Crystal & Space group & Theory & E$_{vac}$ − E$_{F}$ [eV] \\
\hline
Ni$_{5}$Pt(010) & Cmmm & ML-r2SCAN meta-GGA & 4.7 \\
ordered V$_{3}$Ge$_{0.75}$Si$_{0.25}$(100) & Pm & ML-r2SCAN meta-GGA & 4.0 \\
HfTiNbSn(001) & P4mm & ML-r2SCAN meta-GGA & 4.4 \\
Mg$_{3}$Rh$_{3}$Ti(401) & Cmmm & ML-DFT-LDA & 4.2 \\
Y$_{6}$Mg$_{2}$C(331) & Fm$\bar{3}$m & ML-r2SCAN+rVV10 & 3.3 \\
La$_{10}$Zn$_{4}$In$_{5}$Sn$_{14}$(210) & Pnn2 & ML-r2SCAN meta-GGA & 3.7 \\
PdInAl(110) & F$\bar{4}$3m & ML-r2SCAN meta-GGA & 4.4 \\
SrZn(110) & P4/mmm & ML-r2SCAN meta-GGA & 2.7 \\